Machine-learning estimates, not calculations

Q: What does ML-predicted HSE06 give for In on the Al site paired with an extra, interstitial Co atom in 2H-AlN?
A: The binding energy (attraction positive) for In_Al(0) + Co_i(0) → In_Al–Co_i(0) is 0.24 eV.

Q: What does ML-estimated HSE06 give for beryllium on the silicon site next to zirconium at a hafnium site in HfSiO4 in I41/amd?
A: The complex binding energy, Be_Si(-2) + Zr_Hf(-1) → Be_Si–Zr_Hf(-3) is -0.68 eV.

Task: estimate the surrogate HSE06 result for C on O's site next to Ni on Hf's site in monoclinic HfO2.
Answer: binding energy (positive if they attract) (Fermi level at the conduction band's bottom) -1.11 eV

Q: What does ML-estimated HSE06 give for the vanadium interstitial adjacent to a P-on-C substitution in 4H-silicon carbide?
A: The binding energy of the complex for Fermi level in the middle of the gap (energy cost of separating the pair) is -0.17 eV.

Task: estimate the surrogate HSE06 result for the Si_O-N_i complex in baddeleyite (ZrO2).
Answer: binding energy with pair and constituents neutral 2.88 eV

Q: What does ML-predicted HSE06 give for a nearest-neighbor pair of a nickel atom at an interstitial site and a silicon atom occupying a carbon site in diamond?
A: The complex binding energy, Si_C(0) + Ni_i(-1) → Si_C–Ni_i(-1) is 0.53 eV.

Q: What does estimated HSE06 give for Fe on the Be site paired with Hf replacing a Be atom in wurtzite BeO in P63mc?
A: The fixed-charge binding energy for Fe_Be(-2) + Hf_Be(-2) → Fe_Be–Hf_Be(-4) is 0.17 eV.

Task: estimate the ML-predicted DFT-HSE06 result for a complex of the vanadium interstitial and the Li interstitial in diamond cubic silicon in Fd3̄m, no. 227.
Answer: association energy (energy released on pairing) for Liᵢ¹⁺ + vanadiumᵢ⁰ + e⁻ -> (Liᵢ-vanadiumᵢ)⁰ 0.65 eV

Task: estimate the ML-predicted HSE06 result for substitutional As on the O site in the first coordination shell of Zr on the Si sublattice in α-quartz SiO2.
Answer: binding energy (positive if they attract) (As_O(+1) + Zr_Si(0) → As_O–Zr_Si(+1)) 0.98 eV

Task: estimate the surrogate HSE06 result for the 1NN complex of Ga on the Zn sublattice with a single Ba atom replacing Zn in crystalline InGaZnO4, with Ga and Zn ordered in rows.
Answer: binding energy (positive if they attract) (Ba_Zn(0) + Ga_Zn(+1) → Ba_Zn–Ga_Zn(+1)) 0.12 eV

Q: What does ML-predicted HSE06 give for the Ga_Si-O_i pair in beta-Si3N4 in P63/m?
A: The complex binding energy for total charge -3 is -0.96 eV.

Q: What does ML-estimated HSE06 give for the Sn-on-Al substitution and Nb occupying one Al site on neighbouring sites in α-Al2O3?
A: The complex binding energy, Nb_Al(+1) + Sn_Al(+1) → Nb_Al–Sn_Al(+2) is -0.33 eV.

Task: estimate the estimated HSE06 result for a single Ga atom replacing In with one Fe atom in an interstitial position as its nearest neighbour in bixbyite In2O3 in Ia-3.
Answer: binding energy when E_F lies at the conduction band's bottom 0.29 eV

Task: estimate the estimated HSE06 result for the nearest-neighbour configuration of B occupying one Ge site and substitutional Pd on the Ge site in germanium.
Answer: fixed-charge binding energy for B_Ge(-1) + Pd_Ge(+1) → B_Ge–Pd_Ge(0) 0.22 eV

Q: What does ML-estimated HSE06 give for As at an O site paired with a Be_Ga substitution in monoclinic Ga2O3?
A: The energy lowering upon pairing, As_O(+3) + Be_Ga(-1) → As_O–Be_Ga(+2) is 2.36 eV.

Q: What does ML-HSE06 give for a P_Ga substitution paired with a Sn atom occupying a Ga site in wurtzite GaN?
A: The binding energy (positive if they attract) (Fermi level at the valence band's top) is -0.89 eV.

Q: What does estimated HSE06 give for Mn in place of one Ti atom next to a H interstitial in anatase (TiO2)?
A: The binding energy for Mn_Ti(-1) + H_i(+1) → Mn_Ti–H_i(0) is 0.22 eV.

Q: What does surrogate HSE06 give for the Ge monovacancy next to a vacancy on the Ge sublattice in quartz-type GeO2?
A: The binding energy of the pair in charge state -1 is 2.45 eV.

Task: estimate the ML-predicted HSE06 result for H at an interstitial site and substitutional Ge on the Zn site side by side in wurtzite ZnO.
Answer: neutral-state association energy 0.57 eV

Task: estimate the ML-HSE06 result for Ca replacing a Hf atom paired with a K interstitial in HfZrO4 in Pc (an ordered alloy).
Answer: neutral binding energy 4.55 eV

Task: estimate the ML-predicted HSE06 result for Ag substituting for Cd next to a C atom occupying a Te site in zinc-blende CdTe.
Answer: pair binding energy for a Fermi level at the valence band's top 0.62 eV